Estimates, from a fitted model

For each compound: ML-estimated band gap [electron-volts]; ML-estimated atomic volume [Å³]
CsTaO3 is 3.86 17.42
Cs4SnTe3.6S0.4 is 1.84 46.7
Na2Cu4Se3 is 1.21 18.59
CdSe4SiTl2 is 1.74 27.1
Mo0.26W0.74S1.6Se0.4 is 1.95 18.28
Rb2CeP2O7 is 3.15 16.59
Zn4HgTe4Se is 1.31 27.9
ordered Hf0.5Ti0.5Se2 is 0.31 23.0
KBaFe5O9 is 2.02 13.88
Cu1.85Zn0.66Cd0.44SnS1.23Te2.87 is 0.89 25.9
Eu4P2CICl2 is 1.17 27.3
Zr0.51Ti0.49S3 is 1.39 19.30
In2Ni0.2Cu0.8S3.5 is 1.41 21.8
Cs2Ge3(PrS5)2 is 3.01 27.3
Nd2Hf2S7 (#227) is 1.56 22.2
Li6InP3 is 1.82 16.91